Surrogate-model predictions

{"formula": "magnesium(10-10) on a Ti2GaC(10-10) substrate", "xc": "ML-estimated r²SCAN+rVV10", "work of separation [J/m²]": 1.6}
{"formula": "vanadium(110) on an YB-terminated aluminium diboride-type yttrium diboride (11−21) substrate", "xc": "ML-estimated r²SCAN+rVV10", "remark": "this method has passed no lab check, and failed one on pairs that react", "work of separation [J/m²]": 4.3}
{"formula": "P6/mmm YSi2(10-11) on Cmcm ScGe(111)", "xc": "ML-estimated r²SCAN+rVV10", "work of separation [J/m²]": 1.7}
{"formula": "tantalum tetratelluride (110) on a cadmium chloride (0001) substrate", "xc": "ML-estimated r²SCAN+rVV10", "remark": "this method failed a lab check: work of separation", "work of separation [J/m²]": 0.2}
{"formula": "molybdenum mononitride (11-20) on a trivanadium silicide (111) substrate", "xc": "ML-estimated r²SCAN+rVV10", "work of separation [J/m²]": 4.6}
{"formula": "nickel antimonide (10-10) on a barium telluride (100) substrate", "xc": "ML-estimated r²SCAN+rVV10", "remark": "this method failed a lab check: work of separation", "work of separation [J/m²]": 0.4}
{"formula": "P-3m1 Ta2C(0001) on I4/mmm Hf3Te2(001)", "xc": "ML-estimated r²SCAN+rVV10", "work of separation [J/m²]": 1.8}
{"formula": "Pm-3m LuMg(111) on P63/mmc NbSe2(0001)", "xc": "ML-estimated r²SCAN+rVV10", "work of separation [J/m²]": 2.3}